Estimates, from a fitted model

# ML-estimated enthalpy of formation [eV/at.]; ML-estimated atomic volume [Å³]
Th2Mn2As2Se9: -1.03, 25
AcCl2.98Br0.02: -2.88, 29
UCuS4: -1.02, 21
PoS2: -0.05, 26
Rb2KPuCl6: -2.34, 34
Pu2SeO2: -3.17, 18.8
thorium digermanide (ThGe2): -0.62, 23
Th9Al8ZnCu: -0.42, 25
Sr6HfU2Ti2O18: -3.49, 13.7
Mg22Th3: -0.03, 24
ThO: -3.09, 16.3
PaH2: -0.41, 11.5